ML Bi2Se3 in contact with VN(100)
functional: ML-r2SCAN+rVV10 with HSE06 band edges
remark: this method failed a lab check
Schottky barrier Φ_n: -0.87 eV

ML h-BN in contact with NbC(100)
functional: ML-r2SCAN+rVV10 with HSE06 band edges
remark: this method failed a lab check
Schottky barrier Φ_n: 2.13 eV